Formula & Space group & Case & Theory & Remark & Result \\
\hline
TiS–Ga2AsP(001) interface & - & - & ML-r2SCAN with HSE06 band edges & this method failed a lab check & electron barrier 1.1 eV \\
Lu3Al9Te2O24 & P-1, #2 & Te–Lu exchange defect, charge: 0 & ML-r²SCAN & - & energy to exchange two nearby atoms 2.3 eV \\
Ir(110) contact to 1L-SnSe & - & - & ML-r2SCAN+rVV10 & - & unrelaxed work of separation 3.8 J/m² \\
Sr3MgOs2F16 & Pmn21, #31 & - & ML-r²SCAN & - & shear modulus 25 GPa \\
AgAu2ScIn2O6 & C2/m & (100) surface & ML-r²SCAN & - & ionization potential 5.2 eV \\
Mg & Fm-3m, #225 & Au in dilute solid solution & ML-r²SCAN & - & heat of solution from its element -1.0 eV \\
KLiSbI6 & P312, #149 & - & ML-HSE06 & - & predicted band gap 0.2 eV \\
LiBiGeS4 & I-4m2 & (116) surface & ML-r2SCAN+rVV10 & - & ionization potential 6.1 eV \\